Crystal & Functional & Remark & Interfacial work of separation [J m⁻²] \\
\hline
F-43m CdS(110) on Fmmm Cs2P3(100) & ML-r²SCAN+rVV10 & this method failed a lab check & 0.5 \\
face-centered cubic Ag (111) on α-Ti$_{2}$Se (010) & ML-r²SCAN+rVV10 & this method failed a lab check & 2.1 \\
orthorhombic CaTiO$_{3}$ (001) on orthorhombic LaGaO$_{3}$ (001) & ML-r²SCAN+rVV10 & this method failed a lab check & 3.1 \\
tetragonal CoPt (101) on cubic Laves phase YNi$_{2}$ (100) & ML-r²SCAN+rVV10 & this method failed a lab check & 3.8 \\
P-3m1 Ta2C(10-10) on I4/mmm Rb2HgO2(101) & ML-r²SCAN+rVV10 & this method failed a lab check & 3.2 \\
face-centered cubic Au (111) on monoclinic CuAl (11-2) & ML-r²SCAN+rVV10 & this method failed a lab check & 2.8 \\
monoclinic HgCdO$_{2}$ (11-1) on tetragonal AgAlSe$_{2}$ (101) & ML-r²SCAN+rVV10 & this method failed a lab check & 1.0 \\
Pm-3m ScAl3(100) on P63/mmc MoTe2(0001) & ML-r²SCAN+rVV10 & this method failed a lab check & 0.7 \\
orthorhombic Sr$_{2}$Nb$_{2}$O$_{7}$ (010) on tetragonal PrOI (001) & ML-r²SCAN+rVV10 & this method failed a lab check & 0.3 \\
orthorhombic GeS (001) on tetragonal CuAlS$_{2}$ (110) & ML-r²SCAN+rVV10 & this method failed a lab check & 0.4 \\
trigonal CaMg$_{2}$N$_{2}$ (0001) on face-centered cubic Au (111), coincidence cell 2 & ML-r²SCAN+rVV10 & this method failed a lab check & 1.4 \\
Cmc21 Ca3Ti2O7(100) on Pm-3m LaAlO3(100) & ML-r²SCAN+rVV10 & this method failed a lab check & 3.1 \\
cubic CrN (100) on cubic Li$_{2}$Te (110), coincidence cell 2 & ML-r²SCAN+rVV10 & this method failed a lab check & 0.6 \\
tetragonal MgF$_{2}$ (110) on rhombohedral YOF (0001) & ML-r²SCAN+rVV10 & this method failed a lab check & 0.7 \\
P6/mmm NbAu2(10-11) on P63/mmc MoSe2(0001) & ML-r²SCAN+rVV10 & this method failed a lab check & 0.9 \\
rhombohedral InSe (0001) on orthorhombic SrGa$_{2}$Te$_{4}$ (010) & ML-r²SCAN+rVV10 & this method failed a lab check & 0.3 \\